Surrogate-model predictions

ML-predicted DFT-HSE06 gives In on Hf's site next to interstitial N in monoclinic HfO2 (space group P21/c) a binding energy of the complex (isolated defects minus complex) for In$_{Hf}^{-}$ + N$_{i}^{-}$ -> (In$_{Hf}$-N$_{i}$)$^{2-}$ of -0.11 eV.
estimated DFT-r2SCAN gives As diffusing interstitially in Al$_{2}$O$_{3}$ (aluminium oxide) (space group R-3c) (corundum, charge state +3) a migration barrier of 3.05 eV.
ML-estimated DFT-HSE06 predicts that the Pt$_{C}$–V$_{Si}$ pair in 4H-carborundum (space group P6$_{3}$mc) (remark: shallow levels aren't counted) has a (0/-) thermodynamic transition level above the valence band edge of 2.02 eV.
ML-estimated DFT-HSE06 gives the As$_{O}$–Re$_{Hf}$ pair in ordered Hf$_{0.5}$Zr$_{0.5}$O$_{2}$ (space group Pc) (modeled as an ordered alloy) (remark: shallow levels aren't counted) a (-/2-) thermodynamic transition level below the conduction band edge of 0.98 eV.